monoclinic AgScW2O8 (space group C2/c, #15) by ML-DFT-r2SCAN → CBM effective mass 2.47 m0
Ba3SeO6 (space group R-3) by ML-DFT-r2SCAN → CBM effective mass 0.66 m0
rhombohedral Na2Sr3Y2Ag2S8 (space group R-3m, #166) by ML-r2SCAN+rVV10 → CBM effective mass 0.64 m0
orthorhombic RaSiN2 (space group Cmce, #64) by ML-DFT-r2SCAN → CBM effective mass 0.46 m0
cubic TiGe23N32 (space group P-43m, #215) by ML-DFT-r2SCAN → CBM effective mass 0.28 m0
monoclinic CsCu4GaS4 (space group P2_1, #4) by ML-DFT-r2SCAN → CBM effective mass 0.31 m0
triclinic Te31H16BF13Na2 (space group P-1, #2) by ML-r2SCAN+rVV10 → CBM effective mass 0.82 m0
Cs3RbTe2 (space group P-4m2) by ML-r2SCAN+rVV10 → CBM effective mass 0.33 m0
monoclinic SrBeBiH (space group C2/c, #15) by ML-DFT-r2SCAN → CBM effective mass 0.48 m0
monoclinic NbVCo2Ge2 (space group Pm, #6) by ML-DFT-r2SCAN → CBM effective mass 0.52 m0
Al3RhSe6 (space group R-3) by ML-DFT-r2SCAN → CBM effective mass 0.68 m0
orthorhombic Cs6Cd2Bi2S4Br7 (space group Pnma, #62) by ML-r2SCAN+rVV10 → CBM effective mass 4.1 m0